Calculated results with some random noise added

With approximate HSE06, we obtain for the O_C substitutional defect immediately neighbouring O occupying one C site in diamond a distance of the +2/+1 level below the conduction band of 4.29 eV.
With approximate r2SCAN, we obtain for K migration by the interstitial mechanism in Al2O3 in R-3c (corundum, charge +1) a migration energy (within the (0 0 1) plane) of 2.58 eV.
Calculations on aluminum in place of one magnesium atom paired with nitrogen in place of one oxygen atom in rock-salt MgO with approximate HSE06 yield a stabilization energy of the pair in Al_Mg(+1) + N_O(0) → Al_Mg–N_O(+1) of 0.13 eV.
With approximate HSE06, we obtain for interstitial hydrogen beside nitrogen substituting for oxygen in monoclinic ZrO2 (remark: N_O–H_i(+6) may not be converged) a fixed-charge binding energy (q = +6) of -0.42 eV.